Machine-learning estimates, not calculations

We ran ML-predicted HSE06 on N at a site normally held by O paired with the B-on-Hf substitution at nearest-neighbour distance in HfZrO4 (Pc) (an ordered alloy) and found that its charge-conserving binding energy for B_Hf(-1) + N_O(+3) → B_Hf–N_O(+2) is 2.94 eV.

We ran ML-estimated HSE06 on the I_N-Si_B pair in bulk hexagonal BN and found that its energy lowering upon pairing, I_N(+1) + Si_B(0) → I_N–Si_B(+1) is 3.15 eV.

When Co at an interstitial site immediately neighbouring an extra N atom between lattice sites in anatase TiO2 is calculated with estimated HSE06 (remark: shallow levels aren't counted), the +4/+3 thermodynamic level (from VBM) is 1.93 eV.

We ran ML-estimated HSE06 on the Hf_C-P_C pair in cubic diamond (C) and found that its binding energy of the complex formed via Hf_C(0) + P_C(0) + e⁻ → Hf_C–P_C(-1) is -0.37 eV.

When La(i)^+3 in Sc2O3 (Ia-3) (bixbyite) is calculated with surrogate r2SCAN, the migration barrier is 2.31 eV.

When Li on Si moving with a neighbouring V_Si in fluorite-type CoSi2 is calculated with ML-estimated r2SCAN, the migration barrier is 1.7 eV.

When an interstitial Li atom and S on the As sublattice side by side in zinc-blende GaAs is calculated with ML-predicted HSE06 (remark: shallow levels aren't counted), the E_C − ε(+2/0) is 0.21 eV.

We ran surrogate HSE06 on the Ta_Ge substitutional defect and substitutional Hf on the Ge site side by side in quartz-type GeO2 and found that its binding energy with the Fermi level at mid-gap is 0.15 eV.